Calculated results with some random noise added

According to approximate HSE06, the S_O-V_O complex in monoclinic HfO2 (remark: a level of S_O–v_O may be missing) has an energy released by the reaction S_O(0) + v_O(0) → S_O–v_O(0) of 0.42 eV.

According to approximate HSE06, Be on B's site next to C on As's site in c-BAs has a binding energy with the Fermi level at mid-gap of -0.08 eV.

According to approximate HSE06, the Ca_Al-S_N complex in wurtzite AlN has a defect-pair binding energy for Ca_Al(-1) + S_N(+1) → Ca_Al–S_N(0) of 0.58 eV.

At the approximate HSE06 level, Ti occupying one Hf site and one P atom in place of a host Si atom on neighbouring sites in HfSiO4 in I41/amd (remark: P_Si–Ti_Hf(-5) may not be converged; some electrons of P_Si(-5) may be the host's own; P_Si(-5) may not be converged) shows a binding energy for E_F pinned at the conduction band's bottom of -1.32 eV.